# Approximate values from a learned model for materials that may not exist (not simulated directly)

When a film of VTc(110) on Ag2O(110) is calculated with ML-r²SCAN+rVV10, the interface dipole potential is 0.51 eV.
We ran ML-r²SCAN+rVV10 on a film of In5Cl9(10-11) on BP(111)B, fit 2 and found that its interface dipole potential is -0.25 eV.
We ran ML-r²SCAN+rVV10 on P63/mmc Hf(10-10) on Ima2 Ca2Al2O5(110) and found that its interface dipole potential is 2.63 eV.
When a film of ScS(100) on Ba4Sb2O(001) is calculated with ML-r²SCAN+rVV10, the interface dipole potential is 0.29 eV.
When a film of YPt2(110) on ZnTe(111)A, fit 3 is calculated with ML-r²SCAN+rVV10, the interface dipole potential is -0.36 eV.
When Fd-3m ZnAl2S4(110) on P42/nmc HfO2(100), fit 3 is calculated with ML-r²SCAN+rVV10, the interface dipole potential is 1.49 eV.
We ran ML-r²SCAN+rVV10 on a film of YSb(100) on Ba2ZrS4(001) and found that its interface dipole potential is 0.97 eV.
When I4/mmm Ba2HfS4(001) on Pbcm TlF(100) is calculated with ML-r²SCAN+rVV10, the interface dipole potential is 0.00 eV.